Surrogate-model predictions for materials that may not exist

## RuAl(110) on ZnTiO3(10−14) (ilmenite structure)
ML-r2SCAN+rVV10 results
remark: this method failed a lab check
equilibrium wetting angle θ_eq: 116 °

## interface between Ir(111) and Mo-terminated Mo3Si(110)
ML-r2SCAN+rVV10 results
remark: this method failed a lab check
equilibrium wetting angle θ_eq: 42 °

## interface between Cu3Au(111) and MoB2(01−12)
ML-r2SCAN+rVV10 results
remark: this method failed a lab check
equilibrium wetting angle θ_eq: 26 °

## interface between CoAl(110) and Si-terminated RuSi(111)
ML-r2SCAN+rVV10 results
remark: this method failed a lab check
equilibrium wetting angle θ_eq: 78 °

## interface between CuZn(110) and NaF(110)
ML-r2SCAN+rVV10 results
remark: this method failed a lab check
equilibrium wetting angle θ_eq: 131 °

## interface between Cr(110) and KCl(001)
ML-r2SCAN+rVV10 results
remark: this method failed a lab check
equilibrium wetting angle θ_eq: 150 °

## interface between Au(001) and La2SiO5(−101)
ML-r2SCAN+rVV10 results
remark: this method failed a lab check
equilibrium wetting angle θ_eq: 116 °

## interface between RuAl(110) and HfSiO4(101)
ML-r2SCAN+rVV10 results
remark: this method failed a lab check
equilibrium wetting angle θ_eq: 118 °

## interface between Al(111) and Ti-terminated Ti2SnC(0001)
ML-r2SCAN+rVV10 results
remark: this method failed a lab check
equilibrium wetting angle θ_eq: 0 °

## Na(110) on NbN(001) (rock salt structure)
ML-r2SCAN+rVV10 results
remark: this method failed a lab check
equilibrium wetting angle θ_eq: 0 °

## interface between V(110) and HfC(001)
ML-r2SCAN+rVV10 results
remark: this method failed a lab check
equilibrium wetting angle θ_eq: 75 °

## interface between Os(0001) and SrF2(111)
ML-r2SCAN+rVV10 results
remark: this method failed a lab check
equilibrium wetting angle θ_eq: 148 °